Estimates, from a fitted model

Columns: ML-estimated lattice thermal conductivity [W/(m K)]; ML-estimated Debye temperature Θ_D [kelvins]; ML-estimated bulk modulus [gigapascals]; ML-estimated Young's modulus [GPa]; ML-estimated shear modulus [GPa]
Fe$_{2}$Ho$_{7}$S$_{2}$ (Imm2, No. 44) = 3.09 224 72 90 34.5
In0.8Co0.06V0.94Sb = 2.68 234 70 94 36.8
YbBe2Sb2 = 6.5 260 59 81 32.8
Ag2S3Se = 0.59 177 31 29.4 10.9
Bi$_{5}$ZrSc$_{3}$ = 2.40 201 69 86 32.6
ScSeSb = 4.20 284 71 99 39.3
SrAg$_{2}$Sb$_{2}$ = 0.84 177 52 41.5 15.0
Eu$_{0.94}$Fe$_{2.8}$Ni$_{1.2}$Sb$_{12.08}$ = 1.54 265 80 118 48.6
CoTeNi = 4.76 244 71 83 31.6
BeGeAs2 (I-42d) = 36.4 409 78 128 55
In$_{3}$SnSbTe$_{7}$ (P$\bar{3}$m1, No. 164) = 0.61 161 27 39.2 14.8
GeScTe$_{3}$ = 1.79 188 32 43.2 17.2
PdErS = 3.61 241 110 109 41.1
Al$_{0.22}$Ga$_{0.78}$Sb = 19.7 276 57 79 33.0
Eu$_{2}$SiP$_{2}$ = 2.72 283 56 86 35.6
Ca$_{0.95}$Ba$_{0.05}$Cd$_{2}$As$_{2}$ = 1.88 262 55 79 32.0
GeTb3SbTe7 = 0.66 196 45 62 24.4
ScSnTe$_{3}$ = 1.37 173 30 41.5 16.4
TaGe$_{3}$AsS$_{10}$ = 1.68 220 20 32.7 13.4
Sr0.9504Ca0.0096Fe4Sb11.94 = 1.75 290 90 122 52
Mn$_{1.7}$Fe$_{1.3}$P (Pmmm, No. 47) = 8.3 483 140 221 86
FeIn$_{3}$ = 1.87 282 72 117 47.4
BiCo$_{2}$Sb$_{2}$Te = 2.74 284 90 143 57
La$_{0.712}$Pr$_{0.178}$Fe$_{4}$Sb$_{12.02}$ (Im$\bar{3}$, No. 204) = 1.34 306 90 137 58
YbCa$_{2}$Ge$_{2}$ (P$\bar{3}$m1, No. 164) = 2.67 261 51 73 30.4
P$_{2}$Ru$_{4}$Sc = 4.77 395 220 253 95
EuPdZn = 2.21 198 62 64 23.8
CuIn$_{0.29}$Al$_{0.71}$Te$_{2}$ = 3.98 216 50 58 22.4
Cu$_{0.01}$Bi$_{2}$Te$_{2.77}$Se$_{0.23}$ = 0.78 159 36 47.8 18.6
Eu$_{0.96}$Co$_{1.6}$Fe$_{2.4}$Sb$_{11.94}$ = 1.69 273 80 123 51
Ni$_{2}$EuSr$_{2}$Cs$_{2}$P$_{4}$ = 1.56 199 33 47.7 18.6
Be3Cu2P10 = 12.5 563 100 160 66